## F-43m ScPtSb(110) on I4/mcm AgAuF4(100)
ML-r2SCAN+rVV10 with HSE06 band edges results
VBM of ScPtSb relative to AgAuF4: 1.72 eV

## ZnSe2(110)/Sr2Ta2O7(010) stack
ML-r2SCAN+rVV10 with HSE06 band edges results
VBM of ZnSe2 relative to Sr2Ta2O7: 2.54 eV

## ScPdSb(110)/SrZnO2(001) stack
ML-r2SCAN+rVV10 with HSE06 band edges results
VBM of ScPdSb relative to SrZnO2: 3.38 eV

## ThO2(111)/TiS3(001) stack, lattice match 2
ML-r2SCAN+rVV10 with HSE06 band edges results
VBM of ThO2 relative to TiS3: -0.83 eV

## CdCl2(0001)/cubic GaN(110) stack
ML-r2SCAN+rVV10 with HSE06 band edges results
VBM of CdCl2 relative to GaN: -2.56 eV

## tetragonal HfO2(101)/hexagonal CdSe(11-20) stack
ML-r2SCAN+rVV10 with HSE06 band edges results
VBM of HfO2 relative to CdSe: -2.23 eV

## Fm-3m CdF2(110) on P3121 GeO2(10-10)
ML-r2SCAN+rVV10 with HSE06 band edges results
VBM of CdF2 relative to GeO2: -1.05 eV

## MgO(100)/ZnP2(001) stack
ML-r2SCAN+rVV10 with HSE06 band edges results
VBM of MgO relative to ZnP2: -1.95 eV

## InGaSb2(100) [zincblende (110)]/Sc2S3(001) stack
ML-r2SCAN+rVV10 with HSE06 band edges results
VBM of InGaSb2 relative to Sc2S3: 1.47 eV

## Dy2O3(110)/ScPdSb(110) stack, lattice match 2
ML-r2SCAN+rVV10 with HSE06 band edges results
remark: 4f levels left out
VBM of Dy2O3 relative to ScPdSb: -3.89 eV

## Mg2SiO4(101)/HgI2(001) stack
ML-r2SCAN+rVV10 with HSE06 band edges results
VBM of Mg2SiO4 relative to HgI2: -0.30 eV

## Pnma YAlO3(001) on R-3m Bi2Te2S(0001)
ML-r2SCAN+rVV10 with HSE06 band edges results
VBM of YAlO3 relative to Bi2Te2S: -2.11 eV

## hexagonal CdS(0001)B/AcCl3(10-10) stack
ML-r2SCAN+rVV10 with HSE06 band edges results
VBM of CdS relative to AcCl3: 1.81 eV

## RbI(100)/Gd2O3(110) stack
ML-r2SCAN+rVV10 with HSE06 band edges results
remark: 4f levels left out
VBM of RbI relative to Gd2O3: 0.04 eV

## PbO(100)/Al4CO4(010) stack
ML-r2SCAN+rVV10 with HSE06 band edges results
VBM of PbO relative to Al4CO4: 2.55 eV

## cubic HfO2(111)/PbHfO3(100) (P4mm) stack
ML-r2SCAN+rVV10 with HSE06 band edges results
VBM of HfO2 relative to PbHfO3: -1.05 eV

## InSe(0001) (P63/mmc)/AlInP2(112) [zincblende (110)] stack
ML-r2SCAN+rVV10 with HSE06 band edges results
VBM of InSe relative to AlInP2: 0.08 eV

## BaMg2P2(0001)/LaOCl(001) stack
ML-r2SCAN+rVV10 with HSE06 band edges results
VBM of BaMg2P2 relative to LaOCl: 3.99 eV

## Na2S(111)/ZnGa2Te4(001) stack
ML-r2SCAN+rVV10 with HSE06 band edges results
VBM of Na2S relative to ZnGa2Te4: -1.70 eV

## PbTe(100)/Sc4C3(100) stack
ML-r2SCAN+rVV10 with HSE06 band edges results
VBM of PbTe relative to Sc4C3: -0.78 eV

## TlErS2(0001)/monoclinic ZrO2(110) stack
ML-r2SCAN+rVV10 with HSE06 band edges results
remark: 4f levels left out
VBM of TlErS2 relative to ZrO2: 2.79 eV

## hexagonal CdSe(10-10)/Na3As(0001) stack
ML-r2SCAN+rVV10 with HSE06 band edges results
VBM of CdSe relative to Na3As: -1.08 eV

## TeO3(11-20)/BaSnO3(100) stack
ML-r2SCAN+rVV10 with HSE06 band edges results
VBM of TeO3 relative to BaSnO3: -1.71 eV

## P63mc CdSe(10-10) on Fm-3m KCl(100), fit 2
ML-r2SCAN+rVV10 with HSE06 band edges results
VBM of CdSe relative to KCl: 2.17 eV

## GeSe(001)/ZnAs(010) stack
ML-r2SCAN+rVV10 with HSE06 band edges results
VBM of GeSe relative to ZnAs: -0.16 eV

## LiF(100)/LiCoSe2(10-14) (R-3m) stack
ML-r2SCAN+rVV10 with HSE06 band edges results
VBM of LiF relative to LiCoSe2: -5.03 eV

## AgScO2(0001)/SnO2(110) stack
ML-r2SCAN+rVV10 with HSE06 band edges results
VBM of AgScO2 relative to SnO2: 2.55 eV

## Nb2O5(100)/CdSnAs2(101) stack
ML-r2SCAN+rVV10 with HSE06 band edges results
VBM of Nb2O5 relative to CdSnAs2: -3.51 eV

## Y2SiO5(20-1)/CaS(100) stack
ML-r2SCAN+rVV10 with HSE06 band edges results
VBM of Y2SiO5 relative to CaS: -1.99 eV

## AlInP2(100) [zincblende (110)]/MgO2H2(0001) stack
ML-r2SCAN+rVV10 with HSE06 band edges results
VBM of AlInP2 relative to MgO2H2: 0.19 eV

## ZnSe(110)/ZnGeO3(0001) stack
ML-r2SCAN+rVV10 with HSE06 band edges results
VBM of ZnSe relative to ZnGeO3: 1.87 eV

## CsF(100)/InGaAs2(001) [zincblende (100)] stack, lattice match 3
ML-r2SCAN+rVV10 with HSE06 band edges results
VBM of CsF relative to InGaAs2: -4.59 eV